Within ML-HSE06 hybrid DFT, an O monovacancy in KSm(CO3)2 [C2/c] (remark: further charges may be stable; 4f levels left out) is found to have a transition level above valence band (0/-1) of 5.69 eV. a Pt (001)/β-YF3-structured YF3 (001) stack was studied in ML-r²SCAN+rVV10 with HSE06 band edges, where its electron barrier equals 5.38 eV. Within ML-r²SCAN+rVV10 with HSE06 band edges, a Sn monovacancy in BaSnSb2S6 [P-1] (at the chemical potential limit most favorable to the defect) (remark: further charges may be stable) is found to have a formation energy with Fermi level in mid gap of 1.46 eV. A neutral Ga monovacancy in TlGaO2 [P4_2/mbc] (Ga-rich limit) was studied in ML-r2SCAN meta-GGA, where its defect formation energy equals 7.02 eV.